These calculated values have been blurred a little, so none is exact

According to approximate HSE06, Sn at a Hf site next to a V_Hf vacancy in monoclinic HfO2 (remark: Sn_Hf–v_Hf(-4) may not be converged; Sn_Hf–v_Hf can rearrange into a lower defect; v_Hf(-4) may not be converged) has a stabilization energy of the pair in Sn_Hf(0) + v_Hf(-4) → Sn_Hf–v_Hf(-4) of -0.09 eV.